Machine-learning estimates, not calculations

Fm-3m HoAs(100) on I4/mcm Hf2Si(101) by estimated r2SCAN+rVV10 → work of separation 1.99 J m⁻²
Ir(111) on ZnTiO3(10−14) (ilmenite structure) by estimated r2SCAN+rVV10 (remark: this method failed a lab check: a work of adhesion's change between two substrates) → work of separation 1.44 J m⁻²
Ag(001)/ReB2(10−10) stack by estimated r2SCAN+rVV10 (remark: this method has passed no lab check, and failed one on pairs that react) → work of separation 2.98 J m⁻²
P4/nmm CuMnAs(001) on P42/mnm TiO2(110) by estimated r2SCAN+rVV10 (remark: this method failed a lab check: work of separation) → work of separation 1.26 J m⁻²
cubic GaSb(110) covered by monoclinic SrNb2O6(010) by estimated r2SCAN+rVV10 → work of separation 0.44 J m⁻²
hexagonal SrPd5(10-10) covered by cubic ZrRu(100) by estimated r2SCAN+rVV10 → work of separation 4.68 J m⁻²
tetragonal KInTe2(100) covered by hexagonal ScB2(0001) by estimated r2SCAN+rVV10 (remark: this method failed a lab check: work of separation) → work of separation 1.8 J m⁻²
hexagonal GaN(10-10) covered by α-Ti3AlC2(0001) by estimated r2SCAN+rVV10 (remark: this method failed a lab check: work of separation) → work of separation 3.98 J m⁻²
Ca(111)/Ni2B(112) stack by estimated r2SCAN+rVV10 (remark: this method has passed no lab check, and failed one on pairs that react) → work of separation 3.09 J m⁻²
bcc Nb(100) covered by orthorhombic RuB2(110) by estimated r2SCAN+rVV10 → work of separation 4.81 J m⁻²
trigonal CaMg2As2(0001) covered by rhombohedral YI3(0001) by estimated r2SCAN+rVV10 → work of separation 0.26 J m⁻²
Fd-3m Si(100) on F-43m CdS(100) by estimated r2SCAN+rVV10 → work of separation 1.88 J m⁻²
Fd-3m LaRu2(111) on Pm-3m TbMg(111) by estimated r2SCAN+rVV10 → work of separation 2.97 J m⁻²
orthorhombic LaRh(010) covered by orthorhombic V2B3(111) by estimated r2SCAN+rVV10 → work of separation 2.38 J m⁻²
Fm-3m TaC(100) on I4/mmm Ba3In2O6(001) by estimated r2SCAN+rVV10 (remark: this method failed a lab check: work of separation) → work of separation 1.12 J m⁻²
R-3c LaCuO3(01-12) on R3m KBrO3(11-20) by estimated r2SCAN+rVV10 (remark: this method failed a lab check: work of separation) → work of separation 1.05 J m⁻²
cubic GaN(110) covered by C15 ZrW2(110) by estimated r2SCAN+rVV10 (remark: this method failed a lab check: work of separation) → work of separation 3.81 J m⁻²
c-BN(110) covered by marcasite-type CuSe2(010) by estimated r2SCAN+rVV10 (remark: this method failed a lab check: work of separation) → work of separation 0.41 J m⁻²
monoclinic TaON(100) covered by cubic Sc4C3(100) by estimated r2SCAN+rVV10 → work of separation 2.47 J m⁻²
I4/mcm CoSn2(101) on P63/mmc Dy(0001) by estimated r2SCAN+rVV10 → work of separation 2.6 J m⁻²
Ru(0001)/B-terminated MgB2(10−14) stack by estimated r2SCAN+rVV10 (remark: this method has passed no lab check, and failed one on pairs that react) → work of separation 3.71 J m⁻²
CuAu(101)/TiN(110) stack by estimated r2SCAN+rVV10 (remark: this method has passed no lab check, and failed one on pairs that react) → work of separation 2.59 J m⁻²
rhombohedral KErS2(10-14) covered by monoclinic CoGe(110) by estimated r2SCAN+rVV10 (remark: this method failed a lab check: work of separation) → work of separation 0.91 J m⁻²
monoclinic Cu2SnS3(010) covered by fcc Pd(110) by estimated r2SCAN+rVV10 (remark: this method failed a lab check: work of separation) → work of separation 2.57 J m⁻²